According to ML-r²SCAN+U, a neutral vacant oxygen site in Ni18AlO38 (space group R-3, #148) (O-rich conditions) has a ΔE_f of 0.44 eV. According to ML-r²SCAN, quasi-harmonic to first order, PaB2 (space group I4/mmm, #139) has a r²SCAN orientation-averaged coefficient of linear thermal expansion at 300 K of 5.7 ppm/K. At the ML-r2SCAN level, the Y2Ag (0 4 1) surface (space group Cmcm, #63) shows a workfunction of 3.13 eV. According to ML-r2SCAN, the UMo2B2 (1 0 3) surface (space group I4/mmm, #139) has a workfunction of 3.76 eV.